# Properties predicted by machine learning for materials that may not exist (not calculations)

ML-DFT (r2SCAN) run on LuO6Y3 (space group R-3), (11-20) face finished: mean tensile surface stress (τ_11 + τ_22)/2 = 0.30 N/m
ML-DFT (r2SCAN) run on Cu6Ga13Sr4Y9 (space group Pm-3m), (210) face finished: mean tensile surface stress (τ_11 + τ_22)/2 = 0.89 N/m
ML-DFT (r2SCAN) run on Y9Zn6CN5 (space group Pm), (011) surface finished: mean tensile surface stress (τ_11 + τ_22)/2 = 0.66 N/m
ML-DFT (r2SCAN) run on HfPd2 (space group I4/mmm), (102) surface finished: mean tensile surface stress (τ_11 + τ_22)/2 = 1.57 N/m
ML-r²SCAN+rVV10 run on BiSTe (space group C2/m), (11-2) face finished: mean tensile surface stress (τ_11 + τ_22)/2 = 0.15 N/m
ML-DFT (r2SCAN) run on Nb2Ru (space group I4/mmm), (001) face finished: mean tensile surface stress (τ_11 + τ_22)/2 = 2.85 N/m
ML-DFT (r2SCAN) run on PSTh (space group P4/nmm), (101) face finished: mean tensile surface stress (τ_11 + τ_22)/2 = 1.55 N/m
ML-DFT (r2SCAN) run on FFr (space group P63/mmc), (10-10) face finished: mean tensile surface stress (τ_11 + τ_22)/2 = 0.24 N/m
ML-DFT (r2SCAN) run on O4SbTa (space group C2/c), (001) face finished: mean tensile surface stress (τ_11 + τ_22)/2 = 0.06 N/m
ML-DFT (r2SCAN) run on La3CuNi7Rh (space group R3m), (01-120) surface finished: mean tensile surface stress (τ_11 + τ_22)/2 = 2.02 N/m
ML-DFT (r2SCAN) run on Lu4O12Zr3 (space group P1), (01-2) face finished: mean tensile surface stress (τ_11 + τ_22)/2 = 1.65 N/m
ML-DFT (r2SCAN) run on Cu7Pt (space group Fm-3m), (110) face finished: mean tensile surface stress (τ_11 + τ_22)/2 = 1.75 N/m